ML-HSE06 hybrid DFT predicts that 69.3SiO2-30.7Sc2O3 glass (mol%) (remark: a learned potential made the glass) has an estimated gap with tail states of 5.57 eV.